Estimates for ideal, clean interfaces

Within ML-estimated r2SCAN+rVV10, Ni(111) on Sr-ended SrHfO3(101) (orthorhombic perovskite structure) (remark: this method failed a lab check: a work of adhesion's change between two substrates) is found to have a separation work of 1.43 J m⁻².
Ag(111) (Fm-3m)/Y3Ge5(001) (Fdd2) was studied in ML-estimated r2SCAN+rVV10, where its ideal work of separation (W_sep) equals 1.61 J m⁻².
Within ML-estimated r2SCAN+rVV10, Co2FeGa(100) (Fm-3m)/Pd(111) (Fm-3m) is found to have an ideal work of separation (W_sep) of 4.64 J m⁻².
Within ML-estimated r2SCAN+rVV10, Tl2PtCl6(100) (Fm-3m)/CaO(100) (Fm-3m) is found to have an ideal work of separation (W_sep) of 0.36 J m⁻².
Within ML-estimated r2SCAN+rVV10, Ce(111) deposited on SnO2(101) (remark: this method failed a lab check: a work of adhesion's change between two substrates) is found to have a separation work of 5.94 J m⁻².
PtCoO2(11-20) (R-3m)/AlInP2(100) (P-4m2) [zincblende (110)] was studied in ML-estimated r2SCAN+rVV10 (remark: this method failed a lab check: work of separation), where its ideal work of separation (W_sep) equals 1.82 J m⁻².
Ba2TiO4(010) (P21/c)/Ag2SeO4(001) (Fddd) was studied in ML-estimated r2SCAN+rVV10, where its ideal work of separation (W_sep) equals 0.89 J m⁻².
Within ML-estimated r2SCAN+rVV10, Ca(111) deposited on VSi-ended V3Si(001) (remark: this method has passed no lab check, and failed one on pairs that react) is found to have a separation work of 2.39 J m⁻².